Surrogate-model predictions

chalcopyrite MgGeAs2(100) on a tetragonal Rb2HgO2(001) substrate
functional: ML-r2SCAN+rVV10
work of separation: 0.64 J/m²

P4/mmm Ba2Nb5O9(001) on Fm-3m LiCl(100)
functional: ML-r2SCAN+rVV10
remark: this method failed a lab check: work of separation
work of separation: 0.81 J/m²

Pnma YCuS2(001) on Cccm SrGa2Te4(110)
functional: ML-r2SCAN+rVV10
work of separation: 0.46 J/m²

cubic V3Sn(110) on a tetragonal Nb5Ge3(110) substrate
functional: ML-r2SCAN+rVV10
work of separation: 5.16 J/m²

trigonal Te(10-10) on an orthorhombic K2Se3(100) substrate
functional: ML-r2SCAN+rVV10
work of separation: 0.32 J/m²

tetragonal TiAl(001) on a kesterite Cu2ZnSnS4(001) substrate
functional: ML-r2SCAN+rVV10
remark: this method failed a lab check: work of separation
work of separation: 3.97 J/m²

P63/mmc NiSb(10-10) on Fd-3m Si(111)
functional: ML-r2SCAN+rVV10
remark: this method failed a lab check: work of separation
work of separation: 1.81 J/m²

cubic TiIr3(110) on a bcc Li(110) substrate
functional: ML-r2SCAN+rVV10
work of separation: 3.21 J/m²

hexagonal Mg(0001) on a half-Heusler YPtSb(110) substrate
functional: ML-r2SCAN+rVV10
remark: this method failed a lab check: work of separation
work of separation: 1.51 J/m²

cubic LaH2(110) on a β′-NbRu(111) substrate
functional: ML-r2SCAN+rVV10
work of separation: 2.67 J/m²

cubic LuS(100) on a bcc Ta(100) substrate
functional: ML-r2SCAN+rVV10
work of separation: 2.11 J/m²

orthorhombic GeS(001) on a cubic CsBr(110) substrate
functional: ML-r2SCAN+rVV10
work of separation: 0.25 J/m²

R-3m Bi(0001) on Pnnm FeAs2(010)
functional: ML-r2SCAN+rVV10
remark: this method failed a lab check: work of separation
work of separation: 0.48 J/m²

tetragonal SrHBr(001) on a cubic GaSb(100) substrate
functional: ML-r2SCAN+rVV10
work of separation: 0.44 J/m²

Cmcm CaAg(010) on Pm-3m YZn(110)
functional: ML-r2SCAN+rVV10
work of separation: 1.47 J/m²

cubic LaCd(110) on a cubic Mg2Ge(110) substrate
functional: ML-r2SCAN+rVV10
remark: this method failed a lab check: work of separation
work of separation: 1.54 J/m²